Approximate values: calculated results with some random noise added.

In the case of Sn (100)/SnO2 (100) (rutile structure) (remark: this method failed a lab check: a work of adhesion's change between two substrates), the work of separation from approximate r2SCAN+rVV10 is 0.56 J/m².
Entry for Pnma TiSi(210) on P-31c Ti3O(10-10): approximate r2SCAN+rVV10 work of separation = 3.3 J/m².
The approximate r2SCAN+rVV10 result for the work of separation of the tetragonal LaOF (001)/monoclinic Ba2ZnO3 (001) interface is about 1.1 J/m².
With approximate r2SCAN+rVV10, the work of separation for NiAl(110) on B-ended ZrB2(0001) (aluminium diboride structure) is 4.11 J/m².
Question: For the bct In (110)/Mn5Si3-type Ti5Si3 (10-10) interface, what is the work of separation in approximate r2SCAN+rVV10? Answer: about 2.54 J/m².
The approximate r2SCAN+rVV10 result for the work of separation of the trigonal PtSe2 (0001)/Fe2P-type Pd2Si (0001) interface is 1.72 J/m².
With approximate r2SCAN+rVV10, the work of separation for the Nb2CuS4 bilayer (remark: this method failed a lab check: work of separation) is about 0.3 J/m².
With approximate r2SCAN+rVV10, the work of separation for the NaCl-type NdN (100)/orthorhombic Sr3Sn2O7 (100) interface is about 0.79 J/m².
Approximate r2SCAN+rVV10 | Pm-3m YPd3(110) on P-4m2 InGaP2(100) [zincblende (110)] (remark: this method failed a lab check: work of separation) | work of separation | 2.58 J/m²
Method: approximate r2SCAN+rVV10; property: work of separation; structure: the CsCl-type YAg (111)/trigonal ZrS2 (0001) interface (remark: this method failed a lab check: work of separation); value: about 1.95 J/m².
For the MgCu2-type ScNi2 (110)/cubic LaAlO3 (110) interface (remark: this method failed a lab check: work of separation), we find the approximate r2SCAN+rVV10 work of separation to be 1.77 J/m².
Based on approximate r2SCAN+rVV10, the work of separation for Na (110)/N-ended Ta2N (11−21) (ε-Fe2N structure) is estimated at about 1.05 J/m².
The work of separation that approximate r2SCAN+rVV10 assigns to the cubic NiAl (110)/orthorhombic BaPd (010) interface is 0.9 J/m².
For a system consisting of the orthorhombic perovskite BaTiO3 (100)/cubic CaSe (100) interface, the approximate r2SCAN+rVV10 work of separation is about 1.73 J/m².
The approximate r2SCAN+rVV10 number for the work of separation of Pm-3m BaMoO3(100) on Pmmn CuTe(001) is about 1.0 J/m².
At the approximate r2SCAN+rVV10 level, the work of separation for the orthorhombic ZnSb (100)/tetragonal PbTiO3 (100) interface is 0.7 J/m².
For the orthorhombic LaInO3 (110)/hexagonal MoSe2 (0001) interface, approximate r2SCAN+rVV10 gives the work of separation as 0.21 J/m².
Going by approximate r2SCAN+rVV10, the work of separation for the cubic SrTl (100)/orthorhombic LaYO3 (100) interface (remark: this method failed a lab check: work of separation) should be 1.19 J/m².
